Machine-learning estimates for real and hypothetical materials (not simulated directly):

With ML-r2SCAN+U, we obtain for the (010) surface plane of Co2O(AsO4) (space group Pnnm, no. 58) a VBM depth below vacuum of 6.50 eV.
With ML-DFT-r2SCAN, we obtain for Bi at infinite dilution in Sc (space group P63/mmc, no. 194) an E_sol relative to the pure solute element of -1.61 eV.
With ML-RPBE, we obtain for the (11-21) surface of AlTi2 (space group P6/mmm) a ΔE_ads(COOH) at the RPBE level of -2.24 eV.
With ML-DFT-r2SCAN, we obtain for a stack with Al oxide between amorphous SiO2 and amorphous HfO2 at a coverage of 3.6×10¹⁴ cations/cm² (remark: a learned potential made the glass; this method failed a lab check; the HfO2 is largely crystalline) a threshold-voltage change (ΔV_TH) of 0.200 V.
Calculations on Mg2HgZn2S5 (space group I-4m2, no. 119) with ML-r2SCAN+rVV10 yield an isotropic average of the lattice thermal conductivity tensor at 300 K without isotopic disorder (phonon Boltzmann equation, r2SCAN meta-GGA) of 3.6 W/m-K.
Calculations on bilayer SrLu2O4 with ML-r2SCAN+rVV10 (remark: this method failed a lab check) yield an interfacial work of separation of 0.420 J m⁻².
With ML-DFT-r2SCAN, we obtain for Ti4Mn2Nb3In3 (space group P21/m, no. 11) a room-temperature resistivity of 115 μΩ cm.
With ML-r2SCAN+rVV10, we obtain for Y2BiS3(111) surface (space group P-4m2, no. 115) a work function Φ of 3.88 eV.
With ML-DFT-r2SCAN, we obtain for BaCrSi (space group C2/c, no. 15) an estimated band gap E_g of 0.00 eV.
Calculations on CsDyS2 (space group R-3m, no. 166) with ML-r2SCAN and r2SCAN+rVV10 yield a static dielectric constant of 11.7.
With ML-DFT-HSE06, we obtain for MgSnAs2 (space group R-3m, no. 166) an estimated band gap E_g of 0.00 eV.
With ML-DFT-r2SCAN, we obtain for RhTe2 (space group Pa-3, no. 205) a Drude plasma energy ħΩ_p of 3.65 eV.
With ML-r2SCAN+rVV10, we obtain for glassy C-N-Al (33 at.% N and 29 at.% Al, balance C, 2.604 g/cm3) (remark: a learned potential made the glass) a formation energy per atom of -0.54 eV/atom.
With ML-r2SCAN+rVV10 with HSE06 band edges, we obtain for BiF3(010) covered by Sn(101) (remark: this method failed a lab check) an n-type Schottky barrier of 1.04 eV.
Calculations on BeZn2P2(211) surface (space group I-42d, no. 122) (from the bulk band edges) with ML-DFT-HSE06 yield a VBM depth below vacuum of 5.06 eV.
With ML-DFT-r2SCAN, we obtain for a dilute Ga solute in Ta (space group Im-3m) an E_sol relative to the pure solute element of -0.40 eV.
With ML-r2SCAN+rVV10, we obtain for glassy Zr-Se-S (39 at.% Se and 17 at.% S, balance Zr) (remark: a learned potential made the glass) an elastic modulus (E) of 73 GPa.
Calculations on BaCaPtAl (space group R3m, no. 160) with ML-r2SCAN+rVV10 yield a Drude plasma energy ħΩ_p of 3.34 eV.
With an ML model of a learned potential, we obtain for glassy silicon aluminum tantalum oxide (Al/(Si+Al+Ta) = 0.21, Ta/(Si+Al+Ta) = 0.05) a density of 2.52 g/cm^3.
With ML-DFT-HSE06, we obtain for C on As's site in ZnAs2 (space group P21/c) (remark: further charges may be stable) a (0/-) charge transition level above the VBM of 0.04 eV.
Calculations on V2SiB2 (space group Pnnm) with ML-DFT-r2SCAN yield an incompressibility of 235 GPa.
Calculations on AlSnI4 (space group C2/m) with ML-DFT-r2SCAN yield an incompressibility of 8.4 GPa.
Calculations on H15PdC12Se6Br5 (space group P21, no. 4) with ML-r2SCAN+rVV10 yield a m_h* of 3.4 mₑ.
With ML-r2SCAN with hybrid band edges, we obtain for the Zr0.9Sm0.1O1.95–1L-MoS2 interface (remark: a learned potential made the glass; this method failed a lab check; 4f levels left out) a conduction band offset (insulator relative to the semiconductor) of 2.08 eV.